Properties predicted by machine learning for known or invented materials.

When Cs₂AlF₅ in Cmcm is calculated with ML-HSE06, the estimated energy gap including spin-orbit interaction is 8.48 eV.
When VFe₃Ga₂C₂ in P3m1 is calculated with ML-r²SCAN, the Fermi-level density of states is 0.384 per eV per atom.
When Y5InAl4 in P4/mmm is calculated with ML-r²SCAN, the lowest plasmon energy ħω_pl is 13.4 eV.
When Y₅CuO₄ in C2/m is calculated with ML-r²SCAN, the ħω_p (max) is 3.00 eV.
When BaSr₄Zn₂ in Cmmm is calculated with ML-r²SCAN, the electronic DOS at the Fermi energy is 0.95 per eV per atom.
When Oᵢ in RbBiO₂ in R3̄m is calculated with ML-r2SCAN+rVV10 with HSE06 band edges (remark: further charges may be stable), the (+/0) defect level below the bottom of the conduction band is 2.14 eV.
We ran ML-r²SCAN on Y₃CuAg₂ in P4/mmm and found that its best-axis ρλ is 12.5 ×10⁻¹⁶ Ω m².
We ran ML-r²SCAN on MgFe₅P₃ in Cmcm and found that its mass per unit volume is 5.71 g/cm3.
When Imm2 Cu₂GeTe₃ (101) on top of C2/c NdB₃O₆ (101̄) is calculated with ML-r2SCAN+rVV10 with HSE06 band edges (remark: this method failed a lab check; 4f levels left out), the barrier height Φ_Bp is 3.52 eV.
When KScZrSe₄ in Imma is calculated with ML-r2SCAN+rVV10 and r2SCAN, the m_pol (holes) is 0.65 m_e.
When Mg₂ZrSn in Cm is calculated with ML-r²SCAN, the interband ε_2 at 3 eV is 16.5.
When CoTl₂₄As₇Te₂₄ in P1 is calculated with ML-r2SCAN+rVV10, the lowest energy among non-FM spin configurations, referenced to FM is -3 meV per magnetic atom.
We ran ML-r²SCAN on La₆Sb₂AsTe₃ in C2/m and found that its cell volume per atom is 33.8 Å^3/atom.
We ran ML-r²SCAN on ordered Na₀.₇₅Li₀.₂₅LaFeH₆ in P3m1 and found that its c-axis hole effective mass is 20.4 m_e.
When Hf₂Ga₂Cu₅Au₁₀ in Cm is calculated with ML-r²SCAN, the interband ε_2 at 5 eV is 6.95.
We ran ML-r²SCAN on Ca2Ag4Al5 in Fmmm and found that its mean acoustic wave velocity is 3.11 km/s.
We ran ML-r2SCAN+rVV10 on P6₃/mmc Sr (101̄0) grown on I4̄2m Cu₂CdGeTe₄ (110) and found that its closest atomic contact across the interface is 2.95 Å.
When Zn₃WN₄ in Pbca is calculated with ML-r²SCAN, the energy of cohesion is 4.30 eV atom⁻¹.
When HoTa3Ru4 in Pmmm is calculated with ML-r²SCAN, the lowest plasmon energy ħω_pl is 15.2 eV.
We ran ML-r²SCAN on HfZrGe in P4/nmm and found that its interband ε_2 at 5 eV is 9.5.
When MoVCAs in P6₃mc is calculated with ML-r²SCAN, the interband ε_2 at 0.5 eV is 60.
When Mn₅Co₅Si₂ in C2/m is calculated with ML-r²SCAN, the mean acoustic wave velocity is 4.16 km/s.
We ran ML-r²SCAN on Sn2SeO5 in C2/c and found that its electron DOS effective mass is 1.60 m_e.
When Zr₆CuAu₂ in I4/mmm is calculated with ML-r²SCAN, the rms electron group velocity at E_F is 4.09 ×10⁵ m/s.